crystal, space group, case, theory, remark, result
yttrium(III) nitrate, R3, "Oᵢ migration, ion charge: -2, path: the easiest", ML-r2SCAN+U on a learned potential's paths, -, migration energy 0.63 eV
"interface of Al₀.₄₃₇₅Ga₀.₅₆₂₅As₀.₃₁₂₅P₀.₆₈₇₅ with AlP, pseudomorphic on ZnS(110)", -, -, ML-HSE06+SOC, this method failed a lab check, hole barrier from Al₀.₄₃₇₅Ga₀.₅₆₂₅As₀.₃₁₂₅P₀.₆₈₇₅ into AlP 0.61 eV
Zn₂YbP₂(10-12) surface, P-3m1, -, ML-r²SCAN, -, CO adsorption energy (r2SCAN) -0.80 eV
FeGe contact on AlP(001), -, -, ML-r²SCAN, -, interface energy 1.64 J m⁻²
Al₄VSc₄N(001) surface, I4/m, -, ML-r²SCAN, -, work function φ 3.61 eV
HfZr3Sc3U9, I4mm, -, ML-PBEsol, -, room-temperature resistivity 75 μΩ·cm
Cu₃Ca/Al₂O₃ interface, -, -, ML-r²SCAN, a learned potential made the glass, unrelaxed Wad 2.02 J m⁻²
monolayer ZrS3 on AuAl2(111), -, -, ML-r2SCAN+rVV10 with HSE06 band edges, this method failed a lab check, n-type barrier height 0.18 eV